Surrogate-model predictions

When Ga on Al's site next to N on O's site in alpha-Al2O3 (R-3c) is calculated with ML-hybrid DFT (HSE06), the binding energy (positive if bound) for (Ga_Al–N_O) (q = +1) from Ga_Al (q = 0) + N_O (q = +1) is 0.21 eV. We ran estimated hybrid DFT (HSE06) on substitutional zinc on the molybdenum site complexed with substitutional zinc on the molybdenum site in molybdenite (molybdenum(IV) sulfide) (P63/mmc) and found that its binding energy (positive if bound) for (Zn_Mo–Zn_Mo) (q = -3) from Zn_Mo (q = -2) + Zn_Mo (q = -1) is 0.2 eV.